Estimates from a network trained on simulations for real and hypothetical materials:

Formula  Symmetry  Method  Minimum principal-axis bare plasma energy ħω_p,min [eV]
CdInGe  I4/mmm, tetragonal  ML-r²SCAN  6.04
ZnTi3C  Cmcm, orthorhombic  ML-r²SCAN  1.86
Rh6Zr5Sc  Cmmm, orthorhombic  ML-r²SCAN  5.25
V2NbC  P2/m, monoclinic  ML-r²SCAN  3.47
MnPd2Si  P4/mmm, tetragonal  ML-r²SCAN  3.86
Bi2AuSr2  Cmc2_1, orthorhombic  ML-r²SCAN+rVV10  1.38
Zn2Mn6Zr2Mg  P6_3/mmc, hexagonal  ML-r²SCAN  1.54
Pd4LaTe2  P4_2/mnm, tetragonal  ML-r²SCAN  2.03